Estimated by a model fitted to DFT

cubic VH₂(111) grown on α-CdP₂(110) by ML-r2SCAN+rVV10 (remark: this method failed a lab check: work of separation) → W_sep 0.77 J/m^2
C15 ZrW₂(100) grown on B2 ErMg(100) by ML-r2SCAN+rVV10 → W_sep 3.86 J/m^2
fcc Pb(110) grown on orthorhombic PtGe(001) by ML-r2SCAN+rVV10 → W_sep 1.45 J/m^2
cubic CoGa(110) grown on rhombohedral LaCuO₃(011̄2) by ML-r2SCAN+rVV10 → W_sep 3.07 J/m^2
monoclinic ZrS₃(001) grown on rhombohedral RbDyO₂(101̄4) by ML-r2SCAN+rVV10 → W_sep 0.48 J/m^2
Pnma Sr2Si(001) on I-42m Cu2CdSnS4(001) by ML-r2SCAN+rVV10 → W_sep 1.41 J/m^2
Pca21 PtGeSe(010) on Fm-3m Cs2GeF6(110) by ML-r2SCAN+rVV10 → W_sep 0.22 J/m^2
ZrSi2-type HfGe₂(010) grown on hexagonal Ti₅Si₃(101̄0) by ML-r2SCAN+rVV10 → W_sep 3.77 J/m^2
hexagonal Ti(0001) grown on cubic YB₆(111) by ML-r2SCAN+rVV10 → W_sep 4.42 J/m^2
Cd(0001)/TiAl-ended Ti₃AlN(111) (antiperovskite type) interface by ML-r2SCAN+rVV10 (remark: this method has passed no lab check, and failed one on pairs that react) → W_sep 2.18 J/m^2
Ce(111)/Ti-ended Ti₂AlC(0001) (211 MAX type) interface by ML-r2SCAN+rVV10 (remark: this method has passed no lab check, and failed one on pairs that react) → W_sep 3.04 J/m^2
monoclinic HfSe₃(001) grown on rock-salt LiF(100) by ML-r2SCAN+rVV10 → W_sep 0.26 J/m^2